Surrogate-model predictions for possibly hypothetical materials.

| Crystal | Symmetry | Method | E_ads(S) from RPBE [eV] |
|---|---|---|---|
| VGaIn2O6(20-21) surface | No. 187 | ML-RPBE | -0.19 |